Surrogate-model predictions

ferroelectric orthorhombic ZrO2 (210)/MgTiO3 (01-12); surrogate r2SCAN+rVV10; work of separation: 1.87 J/m²
Co2MnAl (100)/ErMg (110); surrogate r2SCAN+rVV10; work of separation: 3.35 J/m²
P6/mmm LaCu2(10-11) on Pmmn TaNi3(010); surrogate r2SCAN+rVV10; work of separation: 3.47 J/m²
PdSb2 (100)/RbLaSe2 (10-14); surrogate r2SCAN+rVV10 (remark: this method failed a lab check: work of separation); work of separation: 0.54 J/m²
HoMg (100)/hexagonal La (0001); surrogate r2SCAN+rVV10; work of separation: 1.84 J/m²
ThNi2 (10-11)/Al (111); surrogate r2SCAN+rVV10; work of separation: 2.76 J/m²
LaCuOS (001)/BaCu2O2 (001); surrogate r2SCAN+rVV10; work of separation: 1.91 J/m²
PaAs2 (001)/Si (100); surrogate r2SCAN+rVV10 (remark: this method failed a lab check: work of separation); work of separation: 1.76 J/m²
Hf5Si3 (10-10)/NbTe4 (110); surrogate r2SCAN+rVV10; work of separation: 2.28 J/m²
Pd (111)/Cu (100); surrogate r2SCAN+rVV10; work of separation: 3.8 J/m²
Cd (0001)/C40-structured NbSi2 (0001) stack; surrogate r2SCAN+rVV10 (remark: this method has passed no lab check, and failed one on pairs that react); work of separation: 1.88 J/m²
Pm-3m TbZn(110) on P-3m1 SrZn2P2(0001); surrogate r2SCAN+rVV10 (remark: this method failed a lab check: work of separation); work of separation: 1.75 J/m²
Pt3Si (11-1)/NbRu (101); surrogate r2SCAN+rVV10; work of separation: 4.52 J/m²
ZnSb2O6 (101)/ZnPtF6 (01-12); surrogate r2SCAN+rVV10; work of separation: 1.01 J/m²
hexagonal NbN (10-10)/AlB2-type YSi2 (11-20); surrogate r2SCAN+rVV10; work of separation: 1.59 J/m²
Hf3AlN (001)/TiSb2 (110); surrogate r2SCAN+rVV10; work of separation: 2.2 J/m²
Pb (111)/Cu (111); surrogate r2SCAN+rVV10; work of separation: 1.96 J/m²
ZrPtGe (001)/MgTe (10-10); surrogate r2SCAN+rVV10 (remark: this method failed a lab check: work of separation); work of separation: 1.12 J/m²
Fm-3m Al(100) on R-3m CdCN2(01-12); surrogate r2SCAN+rVV10 (remark: this method failed a lab check: work of separation); work of separation: 0.72 J/m²
LuIr2 (100)/TiCoSb (100); surrogate r2SCAN+rVV10 (remark: this method failed a lab check: work of separation); work of separation: 3.34 J/m²
KI (100)/Zr3GeO8 (001); surrogate r2SCAN+rVV10; work of separation: 0.41 J/m²
Hf2Ge (211)/MgAu (110); surrogate r2SCAN+rVV10; work of separation: 2.46 J/m²
I4/m Nb4N5(100) on P42/mnm SnO2(110); surrogate r2SCAN+rVV10 (remark: this method failed a lab check: work of separation); work of separation: 2.19 J/m²
ZrSiSe (001)/MgTi2O5 (110); surrogate r2SCAN+rVV10 (remark: this method failed a lab check: work of separation); work of separation: 0.39 J/m²